Estimated by a model fitted to DFT

wurtzite GaN, Ti_Ga-Zn_Ga complex by ML-predicted HSE06 -> binding energy, neutral complex from neutral partners 3.14 eV
α-Al2O3 (R-3c), B substituting for Al paired with Zn substituting for Al by ML-predicted HSE06 -> binding energy evaluated at the conduction band's bottom -0.38 eV
HfO2, W interstitial with charge 0, polar orthorhombic by estimated r2SCAN -> migration barrier 2.18 eV
monoclinic ZrO2, Be replacing a Zr atom next to N at an O site by ML-predicted HSE06 (remark: shallow levels aren't counted) -> transition level for +1/0 relative to the VBM 2.62 eV
c-In2O3, Ca in place of one In atom next to substitutional Ga on the In sublattice by ML-predicted HSE06 -> binding energy (positive if they attract) (Fermi level at mid-gap) 0.07 eV
4H-SiC, Ge_C substitution paired with titanium on the silicon site by ML-predicted HSE06 (remark: shallow levels aren't counted) -> 0/-1 thermodynamic level (from VBM) 3.03 eV
β-Ga2O3, extra Li atom between lattice sites in the first coordination shell of C at an interstitial site by ML-predicted HSE06 -> Fermi-level-dependent binding energy at the conduction band's bottom 0.44 eV
quartz (SiO2) (P3_221), vanadium interstitial complexed with a native O interstitial by surrogate hybrid DFT (HSE06) -> Eb (isolated defects minus complex) for O_{i}⁰ + vanadium_{i}²⁺ -> (O_{i}–vanadium_{i})²⁺ 0.97 eV